Estimated by a model fitted to DFT

| formula | method | work of separation W_sep [J/m2] |
|---|---|---|
| tetragonal Cr₅B₃ (101)/tetragonal Ta₂Ni (101) | ML-predicted r2SCAN+rVV10 | 5.77 |